According to ML-r²SCAN with HSE06 band edges, La on Ca's site in CaBi2O4 (C2/c) (in the growth that favours it most) (remark: further charges may be stable) has a defect formation energy ΔH$_{D}$,q (q = -1, E$_{F}$ = E$_{V}$) of 4.80 eV.
According to ML-r²SCAN with HSE06 band edges, Li on Ca's site in CaPdP2O7 (Imma) (in the growth that favours it most) (remark: further charges may be stable) has a defect formation energy ΔH$_{D}$,q (q = -1, E$_{F}$ = E$_{V}$) of 1.20 eV.
According to ML-r²SCAN+rVV10 with HSE06 band edges, Ag vacancy in Ga2Ag2B2Te3S4 (P1) (in the growth that favours it most) (remark: further charges may be stable) has a defect formation energy ΔH$_{D}$,q (q = -1, E$_{F}$ = E$_{V}$) of 0.94 eV.
According to ML-r²SCAN+rVV10 with HSE06 band edges, Nb vacancy in KCu2NbSe4 (Ama2) (in the growth that favours it most) (remark: further charges may be stable) has a defect formation energy ΔH$_{D}$,q (q = -1, E$_{F}$ = E$_{V}$) of 2.52 eV.
At the ML-r²SCAN with HSE06 band edges level, antisite oxygen on the arsenic sublattice (O$_{\mathrm{As}}$) in Ba$_{3}$(BiO$_{3}$)As (P6$_{3}$/mmc) (in the growth that favours it most) (remark: further charges may be stable) shows a defect formation energy ΔH$_{D}$,q (q = -1, E$_{F}$ = E$_{V}$) of 2.90 eV.
According to ML-r²SCAN+rVV10 with HSE06 band edges, a hydrogen interstitial (H$_{\mathrm{i}}$) in K$_{6}$Na$_{3}$GaSb$_{4}$ (P6$_{3}$/mmc) (in the growth that favours it most) (remark: further charges may be stable) has a defect formation energy ΔH$_{D}$,q (q = -1, E$_{F}$ = E$_{V}$) of 2.08 eV.
According to ML-r²SCAN with HSE06 band edges, magnesium-site nickel (Ni$_{\mathrm{Mg}}$) in alpha-MgSO$_{4}$ (in the growth that favours it most) (remark: further charges may be stable) has a defect formation energy ΔH$_{D}$,q (q = -1, E$_{F}$ = E$_{V}$) of 5.96 eV.
According to ML-r²SCAN+rVV10 with HSE06 band edges, a hydrogen interstitial (H$_{\mathrm{i}}$) in BeCdSn$_{2}$As$_{4}$ (I$\bar{4}$) (in the growth that favours it most) (remark: further charges may be stable) has a defect formation energy ΔH$_{D}$,q (q = -1, E$_{F}$ = E$_{V}$) of 2.67 eV.
At the ML-r²SCAN with HSE06 band edges level, a hydrogen interstitial (H$_{\mathrm{i}}$) in In$_{2}$Ti$_{2}$O$_{7}$ (C2/m) (in the growth that favours it most) (remark: further charges may be stable) shows a defect formation energy ΔH$_{D}$,q (q = -1, E$_{F}$ = E$_{V}$) of 5.99 eV.
At the ML-r²SCAN with HSE06 band edges level, Li on Mg's site in MgZn7Se8 (F-43m) (in the growth that favours it most) (remark: further charges may be stable) shows a defect formation energy ΔH$_{D}$,q (q = -1, E$_{F}$ = E$_{V}$) of 1.20 eV.
At the ML-r²SCAN with HSE06 band edges level, a hydrogen interstitial (H$_{\mathrm{i}}$) in SrGa$_{2}$Ge$_{2}$O$_{8}$ (P2$_{1}$/c) (in the growth that favours it most) (remark: further charges may be stable) shows a defect formation energy ΔH$_{D}$,q (q = -1, E$_{F}$ = E$_{V}$) of 6.09 eV.
According to ML-r²SCAN with HSE06 band edges, a silver monovacancy (V$_{\mathrm{Ag}}$) in Ag$_{3}$AsS$_{4}$ (P$\bar{4}$3m) (in the growth that favours it most) (remark: further charges may be stable) has a defect formation energy ΔH$_{D}$,q (q = -1, E$_{F}$ = E$_{V}$) of 0.95 eV.
At the ML-r²SCAN+rVV10 with HSE06 band edges level, Hg vacancy in HgAl4As4Se (R3m) (in the growth that favours it most) (remark: further charges may be stable) shows a defect formation energy ΔH$_{D}$,q (q = -1, E$_{F}$ = E$_{V}$) of 2.28 eV.
According to ML-r²SCAN with HSE06 band edges, cobalt-site indium (In$_{\mathrm{Co}}$) in Co$_{3}$O(SO$_{4}$)$_{2}$ (P2$_{1}$/m) (in the growth that favours it most) (remark: further charges may be stable) has a defect formation energy ΔH$_{D}$,q (q = -1, E$_{F}$ = E$_{V}$) of 4.77 eV.
According to ML-r²SCAN with HSE06 band edges, a native indium interstitial (In$_{\mathrm{i}}$) in SrIn$_{2}$S$_{4}$ (Fddd) (in the growth that favours it most) (remark: further charges may be stable) has a defect formation energy ΔH$_{D}$,q (q = -1, E$_{F}$ = E$_{V}$) of 4.83 eV.
At the ML-r²SCAN with HSE06 band edges level, a magnesium monovacancy (V$_{\mathrm{Mg}}$) in MgGeO$_{3}$ (R$\bar{3}$) (in the growth that favours it most) (remark: further charges may be stable) shows a defect formation energy ΔH$_{D}$,q (q = -1, E$_{F}$ = E$_{V}$) of 5.80 eV.
At the ML-r²SCAN with HSE06 band edges level, Tm on Mg's site in MgB2C2 (Cmce) (in the growth that favours it most) (remark: further charges may be stable) shows a defect formation energy ΔH$_{D}$,q (q = -1, E$_{F}$ = E$_{V}$) of 3.51 eV.
According to ML-r²SCAN+rVV10 with HSE06 band edges, gallium-site silicon (Si$_{\mathrm{Ga}}$) in GaTeCl (Pnnm) (in the growth that favours it most) (remark: further charges may be stable) has a defect formation energy ΔH$_{D}$,q (q = -1, E$_{F}$ = E$_{V}$) of 3.94 eV.
At the ML-r²SCAN with HSE06 band edges level, silicon-site antimony (Sb$_{\mathrm{Si}}$) in BaSi(PO$_{4}$)$_{2}$ (C2/m) (in the growth that favours it most) (remark: further charges may be stable) shows a defect formation energy ΔH$_{D}$,q (q = -1, E$_{F}$ = E$_{V}$) of 5.10 eV.
At the ML-r²SCAN with HSE06 band edges level, oxygen-site fluorine (F$_{\mathrm{O}}$) in Sr$_{3}$GeO$_{5}$ (P4/ncc) (in the growth that favours it most) (remark: further charges may be stable) shows a defect formation energy ΔH$_{D}$,q (q = -1, E$_{F}$ = E$_{V}$) of 5.59 eV.
At the ML-r²SCAN with HSE06 band edges level, interstitial H in ZnCdGe2P4 (I-4) (in the growth that favours it most) (remark: further charges may be stable) shows a defect formation energy ΔH$_{D}$,q (q = -1, E$_{F}$ = E$_{V}$) of 3.20 eV.
According to ML-r²SCAN with HSE06 band edges, nitrogen-site oxygen (O$_{\mathrm{N}}$) in Mg$_{3}$WN$_{4}$ (Pmn2$_{1}$) (in the growth that favours it most) (remark: further charges may be stable) has a defect formation energy ΔH$_{D}$,q (q = -1, E$_{F}$ = E$_{V}$) of 6.22 eV.
According to ML-r²SCAN with HSE06 band edges, an indium monovacancy (V$_{\mathrm{In}}$) in In$_{7}$GeIrSe$_{8}$ (F$\bar{4}$3m) (in the growth that favours it most) (remark: further charges may be stable) has a defect formation energy ΔH$_{D}$,q (q = -1, E$_{F}$ = E$_{V}$) of 2.84 eV.
At the ML-r²SCAN with HSE06 band edges level, Ti on Mg's site in BaSrMgMnF8 (P-4m2) (in the growth that favours it most) (remark: further charges may be stable) shows a defect formation energy ΔH$_{D}$,q (q = -1, E$_{F}$ = E$_{V}$) of 6.95 eV.